Estimates from a network trained on simulations for known or invented materials (not calculations):

Compound & Space group & Theory & Remark & Result \\
\hline
TaCdSe$_2$ homobilayer & - & ML-r2SCAN+rVV10 & this method failed a lab check & reversible work of separation per unit interface area 0.388 J/m^2 \\
Cr$_2$MgNb$_2$S$_8$ & No. 44 & ML-HSE06 with spin-orbit coupling & - & predicted band gap E$_g$ 0.66 eV \\
Na2CdTiF8 & Cmmm & ML-r²SCAN & - & electronic contribution to the dielectric constant 2.19 \\
Al$_3$OSi$_2$ & No. 194 & ML-r²SCAN & - & predicted band gap E$_g$ 0.00 eV \\
amorphous C51W49 at 2.106 g/cm³ & - & ML-r2SCAN+rVV10 & a learned potential made the glass & E$_{form}$ 0.37 eV/atom \\
ordered ZnSn$_{0.5}$Si$_{0.5}$N$_2$ & No. 7 & ML-r2SCAN+rVV10 & - & CBM effective mass 0.241 m0 \\
PtTe–SnS$_2$ monolayer interface & - & ML-r2SCAN+rVV10 with HSE06 band edges & this method failed a lab check & barrier height Φ$_{Bn}$ 0.26 eV \\
amorphous Hf52In29Al19 oxide & - & ML-r2SCAN with HSE06's shift & a learned potential made the glass; this method failed a lab check & predicted band gap energy by the Tauc method 4.29 eV \\